Surrogate-model predictions

ML-estimated r²SCAN+rVV10 run on ζ-Fe2N-structured V2C(110)/Y(0001) interface (remark: this method has passed no lab check, and failed one on pairs that react) finished: work of separation = 3.2 J/m²